Machine-learning estimates, not calculations

formula & space group & case & method & remark & result \\
\hline
2H-AlN & - & C$_{Al}$–H$_{i}$ complex & ML-estimated HSE06 & - & pairing energy (positive means attraction) for (C$_{Al}$-H$_{i}$)′′ from C$_{Al}$′ + H$_{i}$′ 1.78 eV \\
m-ZrO$_{2}$ & - & Be$_{Zr}$–Te$_{O}$ complex & estimated HSE06 & - & pairing energy (positive means attraction) for (Be$_{Zr}$-Te$_{O}$)$^{••}$ from Be$_{Zr}^{×}$ + Te$_{O}^{••}$ 4.66 eV \\
ZrSiO4 & I41/amd & Ga on Zr's site next to In on Si's site & ML-estimated HSE06 & shallow levels aren't counted & trap level E$_{t}$ − E$_{v}$ (0/1-) 1.05 eV \\
ferroelectric orthorhombic HfO$_{2}$ & - & Ta$_{Hf}$–K$_{i}$ complex & ML-HSE06 & - & pairing energy (positive means attraction) for Fermi level at the conduction band minimum 0.99 eV \\